A fitted model's guesses for possibly hypothetical materials:

Br$_9$Rb$_3$Sb$_2$(001) surface (P2$_1$/c, monoclinic); ML-r2SCAN+rVV10; surface energy σ: 0.18 J/m^2